| compound | space group | case | theory | remark | result |
|---|---|---|---|---|---|
| InN | F-43m | Se at the N position | ML-HSE06 | further charges may be stable | ε(+/0) − Ev 0.5 eV |
| MnVBr8 | Cmc21 | - | ML-r²SCAN+rVV10 | - | E_form -0.8 eV/atom |
| K2Sr2Sn3GeS9 | Cm | - | ML-HSE06 | - | predicted band gap Eg 2.4 eV |
| WC-terminated W2C(110) covered by Cd(0001) | - | - | ML-r²SCAN+rVV10 | this method failed a lab check | work of separation 2.1 J/m² |
| PbP2S4 | P1 | - | ML-r²SCAN+rVV10 | - | predicted band gap Eg 2.1 eV |
| baddeleyite-structured ZrO2(−111) covered by Mo(110) | - | - | ML-r²SCAN+rVV10 with HSE06 band edges | - | n-type Schottky barrier height 1.4 eV |
| Cr2MnRuN | Amm2 | neutral N vacancy defect, N-rich | ML-r2SCAN | - | ΔEf 2.1 eV |
| Ag3CdIn | P21/m | (0 1 2)-oriented surface | an ML model of the study of adsorption in HSE06 (starting from r²SCAN's structures) | - | HSE06 adsorption energy of S -0.4 eV |